Estimated by a model fitted to DFT

We ran ML-predicted r2SCAN+rVV10 on P63/mmc Tc(0001) on P63/mmc ScTe(10-10) and found that its ideal work of separation is 1.5 J/m².